{"formula": "Ta3TiN4", "sg": "Pm-3m", "case": "Ta and Ti on each other's sites, charge: 0", "xc": "ML-DFT-r2SCAN", "antisite pair formation energy (nearby sites) [eV]": -0.3}
{"formula": "FeSiCl6", "sg": "R-3, rhombohedral", "case": "Si–Fe antisite pair, charge: 0", "xc": "ML-r2SCAN+U", "antisite pair formation energy (nearby sites) [eV]": 2.3}
{"formula": "Al10Si15Ni2Ir3", "sg": "Cmcm, orthorhombic", "case": "Al–Ir antisite pair, charge: 0", "xc": "ML-DFT-r2SCAN", "antisite pair formation energy (nearby sites) [eV]": 1.8}
{"formula": "SrLaYO4", "sg": "Pnma", "case": "La and Y on each other's sites, charge: 0", "xc": "ML-r2SCAN+rVV10", "antisite pair formation energy (nearby sites) [eV]": 0.2}
{"formula": "CaY2Se4", "sg": "Pnma, orthorhombic", "case": "Ca–Y antisite pair, charge: 0", "xc": "ML-r2SCAN+rVV10", "antisite pair formation energy (nearby sites) [eV]": 0.6}
{"formula": "LaMn9Si4", "sg": "Pmmm, orthorhombic", "case": "Mn–Si antisite pair, charge: 0", "xc": "ML-DFT-r2SCAN", "antisite pair formation energy (nearby sites) [eV]": 1.2}
{"formula": "Y2BiO2", "sg": "I4/mmm, tetragonal", "case": "Bi–Y antisite pair, charge: 0", "xc": "ML-DFT-r2SCAN", "antisite pair formation energy (nearby sites) [eV]": 8.2}
{"formula": "YSiS3", "sg": "R-3, rhombohedral", "case": "Y–S antisite pair, charge: 0", "xc": "ML-r2SCAN+rVV10", "antisite pair formation energy (nearby sites) [eV]": 7.4}